The numbers that follow are not calculations or measurements: all are machine-learned estimates of what the specified method would give. Some random noise has been added.

Based on ML-predicted r2SCAN, the interfacial segregation energy for an interstitial Ti atom at an interface site in the PdSi/Ge(001) stack (remark: an idealized interface) is estimated at -2.45 eV.
The binding energy of the complex (energy cost of separating the pair) for neutral defects obtained with ML-predicted HSE06 for Be on Ge's site next to interstitial Pd in zinc-blende SiGe (F-43m, an ordered alloy) is about 1.8 eV.
If you need the binding energy (positive if they attract) (between neutral defects) for Cuᵢ-Fe_Si in Si (elemental silicon), ML-predicted HSE06 gives 2.0 eV.
Density functional theory with ML-predicted r2SCAN puts the dopant segregation energy (best interface site relative to the semiconductor interior, negative if the interface is preferred) for a single Zn interstitial at the interface between Ni3Si and Ge(110) (remark: an idealized interface) at about -2.8 eV.
The ML-predicted r2SCAN value of the dopant segregation energy for Ti2In5 (relaxed from COD 7222709) on Si(001) with Ga on a host lattice site at the interface (remark: an idealized interface) is -0.9 eV.
Note on the complex formed when interstitial S joins a vacant site bordered by four C in substitutional positions in Ge: attachment energy (one extra neutral interstitial joining a neutral cluster, positive if bound) with ML-predicted HSE06 is about 3.0 eV.
[ML-predicted r2SCAN] The segregation energy (negative when the best interface site is more stable than a site inside the semiconductor) for W at an interstitial site where Yb (fcc) meets Si(001) (remark: an idealized interface) is -1.2 eV.
According to ML-predicted HSE06, the incremental binding energy (separate cluster and interstitial minus the combined complex, all neutral) for one H atom in an interstitial position added to a vacant site bordered by four Ge in substitutional positions in diamond cubic Si (Fd-3m) equals 2.4 eV.
ML-predicted r2SCAN+rVV10 | the interface between Ag(111) and YB6(111) containing O at 1/2 monolayer coverage (remark: this method has passed no lab check, and failed one on pairs that react) | film-substrate work of separation (including relaxation, with the impurity remaining on the surface where it is more stable) | 0.4 J m⁻²
In ML-predicted r2SCAN+rVV10, the relaxed film-substrate work of separation associated with 4H-type SiC(11-20) covered first with O at a dose of 1.9e14 cm^-2 and then with CuAu(101) (remark: this method failed its lab check) is about 2.75 J m⁻².
In ML-predicted r2SCAN+rVV10, the work of separation after relaxation associated with K(110) on GaN(10-10) with Si at a dose of 1.1e15 cm^-2 between them (remark: this method failed its lab check) is 1.19 J m⁻².
Note that the ML-predicted HSE06 E_b (neutral pair from neutral constituents, energy released on pairing) for Ga-site Li paired with an interstitial Sc atom in indium gallium zinc oxide (P2/m, compositionally ordered alloy) is about 5.0 eV.
In the ML-predicted r2SCAN description of the Si_Ge substitutional defect located at the Ge(111)/Ni3Ge boundary (remark: an idealized interface), the interfacial segregation energy (energy at the preferred interface site, taking the semiconductor interior as zero) is -0.3 eV.
Density functional theory with ML-predicted HSE06 puts the binding energy (positive if they attract) (between neutral defects) for the tin–silver complex (Sn_Ge–Ag_Ge) in Ge at 0.4 eV.
The value we adopt for the ML-predicted HSE06 binding energy of the complex (neutral defects, isolated defects minus complex) of substitutional fluorine next to substitutional palladium in diamond-cubic germanium is 1.8 eV.
What does ML-predicted r2SCAN+rVV10 give for the relaxed interfacial work of separation of In(101) bonded to NaF(001) with a sheet density of 2.6e14 Si atoms per cm² in between (remark: this method failed a lab check: a work of adhesion's change between two substrates)? 0.4 J m⁻².
